Estimated by a model fitted to DFT

We ran ML-predicted r²SCAN+rVV10 on Pm-3m TaIr3(100) on Cmce Bi2TeO6(010) (remark: this method failed a lab check: work of separation) and found that its work of separation per unit area is 3.66 J m⁻².
We ran ML-predicted r²SCAN+rVV10 on a film of AgMg(110) on Ga2O3(010) (β-gallia structure) (remark: this method failed a lab check: a work of adhesion's change between two substrates) and found that its interface separation energy is 2.29 J m⁻².
We ran ML-predicted r²SCAN+rVV10 on ThCl4(001) [I4_1/amd] with a CsCl(100) [Pm-3m] overlayer and found that its work of separation per unit area is 0.5 J m⁻².
When P63/mmc Dy(0001) on Pbcn W2C(101) is calculated with ML-predicted r²SCAN+rVV10, the work of separation per unit area is 4.25 J m⁻².
When K2PtS2(011) [Immm] with a NbGa3(101) [I4/mmm] overlayer is calculated with ML-predicted r²SCAN+rVV10 (remark: this method failed a lab check: work of separation), the work of separation per unit area is 0.69 J m⁻².
We ran ML-predicted r²SCAN+rVV10 on Ru2B3(10-10) [P6_3/mmc] with a Li(110) [Im-3m] overlayer and found that its work of separation per unit area is 2.93 J m⁻².
When SrMg2Sb2(0001) [P-3m1] with a HfO2(10-1) [P2_1/c] overlayer is calculated with ML-predicted r²SCAN+rVV10, the work of separation per unit area is 1 J m⁻².
We ran ML-predicted r²SCAN+rVV10 on CuInSe2(101) [I-42d] with a ZnWO4(110) [P2/c] overlayer and found that its work of separation per unit area is 0.7 J m⁻².
When Pmmn TaNi3(010) on Fm-3m LaN(100) is calculated with ML-predicted r²SCAN+rVV10 (remark: this method failed a lab check: work of separation), the work of separation per unit area is 2.5 J m⁻².
We ran ML-predicted r²SCAN+rVV10 on NdTe(100) [Fm-3m] with a NdZn(100) [Pm-3m] overlayer and found that its work of separation per unit area is 1.42 J m⁻².
We ran ML-predicted r²SCAN+rVV10 on CuRhO2(01-12) [R-3m] with a HfSiO4(101) [I4_1/amd] overlayer and found that its work of separation per unit area is 1.39 J m⁻².
We ran ML-predicted r²SCAN+rVV10 on Sr4As2O(101) [I4/mmm] with a LiPd(0001) [P-6m2] overlayer (remark: this method failed a lab check: work of separation) and found that its work of separation per unit area is 1.42 J m⁻².
When ZrN(100) [Fm-3m] with a NbTe4(110) [P4/mcc] overlayer is calculated with ML-predicted r²SCAN+rVV10, the work of separation per unit area is 1.05 J m⁻².
When Pbcn Mo2C(010) on Pm-3m NbRh3(100) is calculated with ML-predicted r²SCAN+rVV10, the work of separation per unit area is 4.87 J m⁻².
We ran ML-predicted r²SCAN+rVV10 on CoSi2(111) [Fm-3m] with a LiTl(111) [Pm-3m] overlayer and found that its work of separation per unit area is 1.78 J m⁻².
We ran ML-predicted r²SCAN+rVV10 on PbTi3O7(001) [P2_1/m] with a CuAlSe2(110) [I-42d] overlayer and found that its work of separation per unit area is 0.86 J m⁻².
We ran ML-predicted r²SCAN+rVV10 on Pmmn CuTe(001) on P-3m1 TiSe2(0001) and found that its work of separation per unit area is 0.34 J m⁻².
When a film of CuZn(110) on Na2O(110) (antifluorite type) is calculated with ML-predicted r²SCAN+rVV10 (remark: this method failed a lab check: a work of adhesion's change between two substrates), the interface separation energy is 1.38 J m⁻².
When a film of CoAl(110) on Sc-terminated ScB2(0001) (aluminium diboride type) is calculated with ML-predicted r²SCAN+rVV10 (remark: this method has passed no lab check, and failed one on pairs that react), the interface separation energy is 3.68 J m⁻².
When IrO2(100) [P4_2/mnm] with a Ni3Ge(110) [Pm-3m] overlayer is calculated with ML-predicted r²SCAN+rVV10, the work of separation per unit area is 3.22 J m⁻².
When Ta2AlC(0001) [P6_3/mmc] with a Nb3Sn(110) [Pm-3n] overlayer is calculated with ML-predicted r²SCAN+rVV10, the work of separation per unit area is 4.64 J m⁻².
When SrMg(110) [Pm-3m] with a Mo2N(001) [I4_1/amd] overlayer is calculated with ML-predicted r²SCAN+rVV10, the work of separation per unit area is 2.03 J m⁻².
When Cr5B3(101) [I4/mcm] with a PrMg(110) [Pm-3m] overlayer is calculated with ML-predicted r²SCAN+rVV10, the work of separation per unit area is 3.52 J m⁻².
We ran ML-predicted r²SCAN+rVV10 on Bi4Se3(0001) [R-3m] with a Ti6O(0001) [P-31c] overlayer and found that its work of separation per unit area is 2.96 J m⁻².